Learned estimates of DFT results for materials that may not exist (not simulated directly).

Task: estimate the ML-r2SCAN+rVV10 with HSE06 band edges result for monolayer hafnium diselenide contacted by titanium disulfide (remark: this method failed a lab check).
Answer: n-type Schottky barrier 1.03 eV

Q: What does ML-r2SCAN+rVV10 with HSE06 band edges give for monolayer MoSSe (S side down) contacted by rhodium ditelluride (remark: this method failed a lab check)?
A: The n-type Schottky barrier is 0.59 eV.

Q: What does ML-r2SCAN+rVV10 with HSE06 band edges give for monolayer germanium monosulfide contacted by cadmium(101̄0) (remark: this method failed a lab check)?
A: The n-type Schottky barrier is 0.84 eV.

Task: estimate the ML-r2SCAN+rVV10 with HSE06 band edges result for monolayer platinum diselenide contacted by vanadium nitride (100) (remark: this method failed a lab check).
Answer: n-type Schottky barrier 0.52 eV

Q: What does ML-r2SCAN+rVV10 with HSE06 band edges give for monolayer SnO on TiS2 (remark: this method failed a lab check)?
A: The n-type Schottky barrier is 3.22 eV.

Q: What does ML-r2SCAN+rVV10 with HSE06 band edges give for monolayer antimonene contacted by silver(110) (remark: this method failed a lab check)?
A: The n-type Schottky barrier is 0.60 eV.

Q: What does ML-r2SCAN+rVV10 with HSE06 band edges give for monolayer tin disulfide contacted by lead(110) (remark: this method failed a lab check)?
A: The n-type Schottky barrier is 0.16 eV.

Q: What does ML-r2SCAN+rVV10 with HSE06 band edges give for monolayer antimony telluride contacted by titanium nitride (100) (remark: this method failed a lab check)?
A: The n-type Schottky barrier is -0.45 eV.

Q: What does ML-r2SCAN+rVV10 with HSE06 band edges give for monolayer h-BN contacted by Ti₃C₂Cl₂ (remark: this method failed a lab check)?
A: The n-type Schottky barrier is 3.57 eV.

Task: estimate the ML-r2SCAN+rVV10 with HSE06 band edges result for monolayer molybdenum diselenide contacted by titanium(101̄0) (remark: this method failed a lab check).
Answer: n-type Schottky barrier 0.98 eV

Task: estimate the ML-r2SCAN+rVV10 with HSE06 band edges result for monolayer gallium telluride contacted by silver(110) (remark: this method failed a lab check).
Answer: n-type Schottky barrier 0.39 eV

Task: estimate the ML-r2SCAN+rVV10 with HSE06 band edges result for monolayer WSi₂N₄ contacted by molybdenum(111) (remark: this method failed a lab check).
Answer: n-type Schottky barrier 0.26 eV

Q: What does ML-r2SCAN+rVV10 with HSE06 band edges give for monolayer PbI2 on TiTe2 (remark: this method failed a lab check)?
A: The n-type Schottky barrier is 0.78 eV.

Q: What does ML-r2SCAN+rVV10 with HSE06 band edges give for monolayer tin selenide contacted by Ta₂Se (remark: this method failed a lab check)?
A: The n-type Schottky barrier is 0.63 eV.

Task: estimate the ML-r2SCAN+rVV10 with HSE06 band edges result for monolayer zirconium trisulfide contacted by Pt₃Sn(111) (remark: this method failed a lab check).
Answer: n-type Schottky barrier 0.22 eV

Task: estimate the ML-r2SCAN+rVV10 with HSE06 band edges result for monolayer tungsten diselenide contacted by ruthenium(0001) (remark: this method failed a lab check).
Answer: n-type Schottky barrier 0.84 eV

Task: estimate the ML-r2SCAN+rVV10 with HSE06 band edges result for monolayer platinum diselenide contacted by vanadium diselenide (remark: this method failed a lab check).
Answer: n-type Schottky barrier 1.00 eV

Q: What does ML-r2SCAN+rVV10 with HSE06 band edges give for monolayer TiS3 on Pd(110) (remark: this method failed a lab check)?
A: The n-type Schottky barrier is 0.35 eV.

Task: estimate the ML-r2SCAN+rVV10 with HSE06 band edges result for monolayer lead iodide contacted by vanadium diselenide (remark: this method failed a lab check).
Answer: n-type Schottky barrier 0.95 eV

Q: What does ML-r2SCAN+rVV10 with HSE06 band edges give for monolayer SnO on Re(0001) (remark: this method failed a lab check)?
A: The n-type Schottky barrier is 1.59 eV.

Task: estimate the ML-r2SCAN+rVV10 with HSE06 band edges result for monolayer tin selenide contacted by cobalt(101̄0) (remark: this method failed a lab check).
Answer: n-type Schottky barrier 0.52 eV

Q: What does ML-r2SCAN+rVV10 with HSE06 band edges give for monolayer palladium diselenide contacted by vanadium ditelluride (remark: this method failed a lab check)?
A: The n-type Schottky barrier is 1.18 eV.

Q: What does ML-r2SCAN+rVV10 with HSE06 band edges give for monolayer PtSe2 on CoSi2(110) (remark: this method failed a lab check)?
A: The n-type Schottky barrier is 0.95 eV.

Task: estimate the ML-r2SCAN+rVV10 with HSE06 band edges result for monolayer germanium selenide contacted by titanium diselenide (remark: this method failed a lab check).
Answer: n-type Schottky barrier 1.80 eV

Q: What does ML-r2SCAN+rVV10 with HSE06 band edges give for monolayer platinum ditelluride contacted by vanadium disulfide (remark: this method failed a lab check)?
A: The n-type Schottky barrier is 0.91 eV.

Q: What does ML-r2SCAN+rVV10 with HSE06 band edges give for monolayer α-In₂Se₃ (octahedral indium down) contacted by tantalum disulfide (remark: this method failed a lab check)?
A: The n-type Schottky barrier is 0.65 eV.

Task: estimate the ML-r2SCAN+rVV10 with HSE06 band edges result for monolayer platinum disulfide contacted by iridium ditelluride (remark: this method failed a lab check).
Answer: n-type Schottky barrier 0.86 eV

Task: estimate the ML-r2SCAN+rVV10 with HSE06 band edges result for monolayer gallium selenide contacted by titanium carbide (100) (remark: this method failed a lab check).
Answer: n-type Schottky barrier 1.04 eV

Q: What does ML-r2SCAN+rVV10 with HSE06 band edges give for monolayer tungsten diselenide contacted by silver(110) (remark: this method failed a lab check)?
A: The n-type Schottky barrier is 0.49 eV.

Task: estimate the ML-r2SCAN+rVV10 with HSE06 band edges result for monolayer bismuth oxychloride contacted by platinum(100) (remark: this method failed a lab check).
Answer: n-type Schottky barrier 0.16 eV

Q: What does ML-r2SCAN+rVV10 with HSE06 band edges give for monolayer MoSi₂N₄ contacted by silver(111) (remark: this method failed a lab check)?
A: The n-type Schottky barrier is 0.12 eV.